Within ML-DFT-r2SCAN, oxygen in ruthenium at 700 K is found to have a free energy of segregation to grain boundaries of -1.44 eV.
antimony in palladium at 600 K was studied in ML-DFT-r2SCAN, where its free energy of segregation to grain boundaries equals -0.36 eV.
Within ML-DFT-r2SCAN, niobium in iridium at 500 K is found to have a free energy of segregation to grain boundaries of -0.35 eV.
Within ML-DFT-r2SCAN, tantalum in tungsten at 800 K is found to have a free energy of segregation to grain boundaries of -0.20 eV.
Within ML-DFT-r2SCAN, Ga in an hcp Co matrix (T = 900 K) is found to have a free energy of segregation to grain boundaries of -0.17 eV.
W in Pd at 550 K was studied in ML-DFT-r2SCAN, where its free energy of segregation to grain boundaries equals -0.16 eV.
N in Ti at 900 K was studied in ML-DFT-r2SCAN, where its free energy of segregation to grain boundaries equals -0.04 eV.
Within ML-DFT-r2SCAN, lead in rhodium at 550 K is found to have a free energy of segregation to grain boundaries of -0.89 eV.